Estimated by a model fitted to DFT

Within ML-estimated HSE06, the (Al<sub>Si</sub>–Br<sub>O</sub>) defect complex in zirconium silicate (ZrSiO<sub>4</sub>) (space group I4<sub>1</sub>/amd) is found to have a binding energy E<sub>b</sub> for neutral pair from neutral constituents (isolated defects minus complex) of 5.92 eV.
Al on Hf's site next to interstitial Cu in HfZrO4 (space group Pc) (an ordered alloy) was studied in surrogate HSE06, where its binding energy E<sub>b</sub> for Al<sub>Hf</sub> (q = -1) + Cu<sub>i</sub> (q = -1) ⇌ (Al<sub>Hf</sub>–Cu<sub>i</sub>) (q = -2) (isolated defects minus complex) equals 0.37 eV.
The (C<sub>Ga</sub>–La<sub>Ga</sub>) defect complex in zinc-blende gallium arsenide (space group F-43m) was studied in ML-estimated HSE06, where its binding energy E<sub>b</sub> for C<sub>Ga</sub> (q = +1) + La<sub>Ga</sub> (q = 0) ⇌ (C<sub>Ga</sub>–La<sub>Ga</sub>) (q = +1) (isolated defects minus complex) equals 0.53 eV.
Within estimated HSE06, the (Li<sub>Ga</sub>–V<sub>Ga</sub>) defect complex in β-gallium oxide (space group C2/m) is found to have a binding energy E<sub>b</sub> for Fermi level at the host's own trapped hole's level (isolated defects minus complex) of 0.91 eV.
Within ML-predicted HSE06, the (C<sub>O</sub>–In<sub>Ge</sub>) defect complex in hexagonal germanium dioxide is found to have a binding energy E<sub>b</sub> for C<sub>O</sub> (q = +2) + In<sub>Ge</sub> (q = -1) ⇌ (C<sub>O</sub>–In<sub>Ge</sub>) (q = +1) (isolated defects minus complex) of 2.78 eV.
Al on La's site next to interstitial Cu in hexagonal La2O3 (space group P-3m1) was studied in ML-predicted HSE06, where its binding energy E<sub>b</sub> for Al<sub>La</sub> (q = 0) + Cu<sub>i</sub> (q = +2) ⇌ (Al<sub>La</sub>–Cu<sub>i</sub>) (q = +2) (isolated defects minus complex) equals 0.81 eV.
La on In's site next to P on In's site in bixbyite In2O3 (space group Ia-3) was studied in ML-HSE06, where its binding energy E<sub>b</sub> for La<sub>In</sub> (q = 0) + P<sub>In</sub> (q = +2) ⇌ (La<sub>In</sub>–P<sub>In</sub>) (q = +2) (isolated defects minus complex) equals 0.49 eV.
Within ML-estimated HSE06, Cd on Ga's site next to interstitial Na in wurtzite GaN (space group P63mc) is found to have a binding energy E<sub>b</sub> for Cd<sub>Ga</sub> (q = -1) + Na<sub>i</sub> (q = +1) ⇌ (Cd<sub>Ga</sub>–Na<sub>i</sub>) (q = 0) (isolated defects minus complex) of 0.63 eV.
The (Al<sub>Zn</sub>–La<sub>Zn</sub>) defect complex in wurtzite zinc oxide (space group P6<sub>3</sub>mc) was studied in surrogate HSE06, where its binding energy E<sub>b</sub> for neutral pair from neutral constituents (isolated defects minus complex) equals -0.38 eV.
Fe on Si's site next to Ga on Si's site in diamond cubic Si (space group Fd-3m) was studied in surrogate HSE06, where its binding energy E<sub>b</sub> for n-type limit, E<sub>F</sub> = E<sub>c</sub> (isolated defects minus complex) equals 0.14 eV.
The (P<sub>Sc</sub>–Cl<sub>i</sub>) defect complex in C-type scandium oxide was studied in ML-estimated HSE06, where its binding energy E<sub>b</sub> for P<sub>Sc</sub> (q = 0) + Cl<sub>i</sub> (q = -1) ⇌ (P<sub>Sc</sub>–Cl<sub>i</sub>) (q = -1) (isolated defects minus complex) equals 1.5 eV.
Within estimated HSE06, the (Na<sub>Mg</sub>–Fe<sub>i</sub>) defect complex in B1 magnesium oxide is found to have a binding energy E<sub>b</sub> for neutral pair from neutral constituents (isolated defects minus complex) of 5.25 eV.
The (Al<sub>La</sub>–Ge<sub>La</sub>) defect complex in rhombohedral lanthanum aluminate (space group R-3c) was studied in estimated HSE06, where its binding energy E<sub>b</sub> for Al<sub>La</sub> (q = +1) + Ge<sub>La</sub> (q = +1) ⇌ (Al<sub>La</sub>–Ge<sub>La</sub>) (q = +2) (isolated defects minus complex) equals 0.34 eV.
Sc on Zn's site next to interstitial Zn in InGaZnO4 (space group P2/m) (an ordered alloy) was studied in ML-HSE06, where its binding energy E<sub>b</sub> for neutral pair from neutral constituents (isolated defects minus complex) equals 0.34 eV.
The (Ti<sub>Ce</sub>–O<sub>i</sub>) defect complex in ceria (CeO<sub>2</sub>) was studied in estimated HSE06, where its binding energy E<sub>b</sub> for Ti<sub>Ce</sub> (q = 0) + O<sub>i</sub> (q = -2) ⇌ (Ti<sub>Ce</sub>–O<sub>i</sub>) (q = -2) (isolated defects minus complex) equals 0.9 eV.
Within estimated HSE06, F on O's site next to interstitial Fe in α-quartz SiO2 (space group P3221) is found to have a binding energy E<sub>b</sub> for F<sub>O</sub> (q = +1) + Fe<sub>i</sub> (q = +1) ⇌ (F<sub>O</sub>–Fe<sub>i</sub>) (q = +2) (isolated defects minus complex) of -1.11 eV.
Within ML-predicted HSE06, a complex of an O interstitial defect and Mn at a substitutional site in diamond (carbon) is found to have a binding energy E<sub>b</sub> for neutral pair from neutral constituents (isolated defects minus complex) of 2.47 eV.
The (Te<sub>F</sub>–Zr<sub>Ca</sub>) defect complex in fluorite calcium fluoride was studied in ML-HSE06, where its binding energy E<sub>b</sub> for Te<sub>F</sub> (q = +3) + Zr<sub>Ca</sub> (q = +2) ⇌ (Te<sub>F</sub>–Zr<sub>Ca</sub>) (q = +5) (isolated defects minus complex) equals -1.02 eV.
The (As<sub>Al</sub>–N<sub>O</sub>) defect complex in theta-alumina was studied in ML-predicted HSE06, where its binding energy E<sub>b</sub> for As<sub>Al</sub> (q = 0) + N<sub>O</sub> (q = -1) ⇌ (As<sub>Al</sub>–N<sub>O</sub>) (q = -1) (isolated defects minus complex) equals 0.59 eV.
Within ML-predicted HSE06, the (Lu<sub>Si</sub>–Ti<sub>Si</sub>) defect complex in 4H-silicon carbide (space group P6<sub>3</sub>mc) is found to have a binding energy E<sub>b</sub> for Lu<sub>Si</sub> (q = +1) + Ti<sub>Si</sub> (q = 0) ⇌ (Lu<sub>Si</sub>–Ti<sub>Si</sub>) (q = +1) (isolated defects minus complex) of 0.14 eV.
The (Ag<sub>B</sub>–O<sub>N</sub>) defect complex in h-boron nitride was studied in surrogate HSE06, where its binding energy E<sub>b</sub> for neutral pair from neutral constituents (isolated defects minus complex) equals 6.54 eV.
The (La<sub>Al</sub>–Sc<sub>Al</sub>) defect complex in 2H-aluminum nitride was studied in surrogate HSE06, where its binding energy E<sub>b</sub> for La<sub>Al</sub> (q = 0) + Sc<sub>Al</sub> (q = 0) ⇌ (La<sub>Al</sub>–Sc<sub>Al</sub>) (q = 0) (isolated defects minus complex) equals 0 eV.
Within ML-HSE06, the (As<sub>O</sub>–Sr<sub>Si</sub>) defect complex in sinoite (disilicon dinitride oxide) is found to have a binding energy E<sub>b</sub> for As<sub>O</sub> (q = 0) + Sr<sub>Si</sub> (q = -2) ⇌ (As<sub>O</sub>–Sr<sub>Si</sub>) (q = -2) (isolated defects minus complex) of 0.59 eV.
Ag on Hf's site next to La on Hf's site in HfO2 (space group Pca21) was studied in surrogate HSE06, where its binding energy E<sub>b</sub> for Ag<sub>Hf</sub> (q = -3) + La<sub>Hf</sub> (q = -1) ⇌ (Ag<sub>Hf</sub>–La<sub>Hf</sub>) (q = -4) (isolated defects minus complex) equals -0.19 eV.
A vacancy of W next to interstitial Na in 2H-WSe2 (space group P63/mmc) was studied in surrogate HSE06, where its binding energy E<sub>b</sub> for V<sub>W</sub> (q = -3) + Na<sub>i</sub> (q = +1) ⇌ (V<sub>W</sub>–Na<sub>i</sub>) (q = -2) (isolated defects minus complex) equals 1.64 eV.
Within surrogate HSE06, C on O's site next to F on O's site in rutile SnO2 (space group P42/mnm) is found to have a binding energy E<sub>b</sub> for C<sub>O</sub> (q = +6) + F<sub>O</sub> (q = +1) ⇌ (C<sub>O</sub>–F<sub>O</sub>) (q = +7) (isolated defects minus complex) of -1.66 eV.
The (Y<sub>Hf</sub>–Cl<sub>i</sub>) defect complex in hafnon (hafnium silicate) was studied in ML-estimated HSE06, where its binding energy E<sub>b</sub> for neutral pair from neutral constituents (isolated defects minus complex) equals 3.77 eV.
Within estimated HSE06, the (B<sub>Si</sub>–P<sub>Ge</sub>) defect complex in zinc-blende Si<sub>0.5</sub>Ge<sub>0.5</sub> (ordered alloy) is found to have a binding energy E<sub>b</sub> for E<sub>F</sub> = E<sub>v</sub> + E<sub>g</sub>/2 (isolated defects minus complex) of 0.3 eV.
The complex formed by the Cr interstitial and the vanadium interstitial in cubic aluminum arsenide was studied in ML-HSE06, where its binding energy E<sub>b</sub> for E<sub>F</sub> = E<sub>v</sub> + E<sub>g</sub>/2 (isolated defects minus complex) equals 0.44 eV.
Within surrogate HSE06, the (Se<sub>S</sub>–Y<sub>Mo</sub>) defect complex in molybdenite (molybdenum disulfide) (space group P6<sub>3</sub>/mmc) is found to have a binding energy E<sub>b</sub> for Se<sub>S</sub> (q = 0) + Y<sub>Mo</sub> (q = -2) ⇌ (Se<sub>S</sub>–Y<sub>Mo</sub>) (q = -2) (isolated defects minus complex) of -0.03 eV.
The (Re<sub>B</sub>–C<sub>i</sub>) defect complex in c-boron arsenide was studied in estimated HSE06, where its binding energy E<sub>b</sub> for Re<sub>B</sub> (q = +2) + C<sub>i</sub> (q = 0) ⇌ (Re<sub>B</sub>–C<sub>i</sub>) (q = +2) (isolated defects minus complex) equals 0.65 eV.
Within ML-estimated HSE06, the (Pd<sub>Ge</sub>–V<sub>Ge</sub>) defect complex in diamond-cubic germanium is found to have a binding energy E<sub>b</sub> for p-type limit, E<sub>F</sub> = E<sub>v</sub> (isolated defects minus complex) of 1.43 eV.